Q: What does ML-r²SCAN give for Rb2Pd(IO3)6 in P-1?
A: The bulk modulus is 24 GPa.

Task: estimate the ML-r²SCAN with HSE06 band edges result for Sb replacing Ge in rhombohedral CuGeAsS in R3m (at the allowed chemical potentials that minimize its formation energy) (remark: further charges may be stable).
Answer: formation energy with Fermi level in mid gap 1.1 eV